Estimated by a model fitted to DFT

When As on the C sublattice and the V_C defect on neighbouring sites in 3C-SiC is calculated with ML-HSE06, the reaction energy gain for As_C(+1) + v_C(0) + e⁻ → As_C–v_C(0) is 1.21 eV.